tetragonal ZnSr3 in No. 123 / ML-r2SCAN meta-GGA / visible light transmittance of a 10 nm film 58.0 %
tetragonal PoPd6Pt in No. 123 / ML-r2SCAN meta-GGA / visible light transmittance of a 10 nm film 19.7 %
trigonal YPdLaBa in No. 156 / ML-r2SCAN meta-GGA / visible light transmittance of a 10 nm film 38.5 %
orthorhombic Nb3Sc in No. 63 / ML-r2SCAN meta-GGA / visible light transmittance of a 10 nm film 23.9 %
rhombohedral PtIrRuTi in No. 146 / ML-r2SCAN meta-GGA / visible light transmittance of a 10 nm film 9.0 %
tetragonal Fe2Sb3 in No. 116 / ML-r2SCAN meta-GGA / visible light transmittance of a 10 nm film 17.5 %
LaTi6Sn4 in P-6m2 / ML-r2SCAN meta-GGA / visible light transmittance of a 10 nm film 26.9 %
tetragonal SnAg15Mg4 in No. 123 / ML-r2SCAN meta-GGA / visible light transmittance of a 10 nm film 47.6 %
cubic Tc3Ti in No. 225 / ML-r2SCAN meta-GGA / visible light transmittance of a 10 nm film 11.6 %
cubic RhMo16W15 in No. 216 / ML-r2SCAN meta-GGA / visible light transmittance of a 10 nm film 14.3 %
SiNi2Au4Al in R-3m / ML-r2SCAN meta-GGA / visible light transmittance of a 10 nm film 25.8 %
trigonal Al2VTi3 in No. 164 / ML-r2SCAN meta-GGA / visible light transmittance of a 10 nm film 18.3 %